According to ML-r2SCAN+rVV10 with HSE06 band edges, the InF3(01-12) (R-3c)/MoSe2(0001) (P63/mmc) heterojunction, fit 2 has a VBM of InF3 relative to MoSe2 of -5.45 eV.

At the ML-r2SCAN+rVV10 with HSE06 band edges level, the NaCl(100) (Fm-3m)/SrIn2O4(001) (Pnma) heterojunction shows a VBM of NaCl relative to SrIn2O4 of -1.08 eV.

At the ML-r2SCAN+rVV10 with HSE06 band edges level, the CrN(100) (Fm-3m)/ScAlN2(010) (Pmc21) [wurtzite (10-10)] heterojunction shows a VBM of CrN relative to ScAlN2 of 0.96 eV.

According to ML-r2SCAN+rVV10 with HSE06 band edges, the La2O3(0001) (P-3m1)/InTaO4(010) (P2/c) heterojunction has a VBM of La2O3 relative to InTaO4 of 0.83 eV.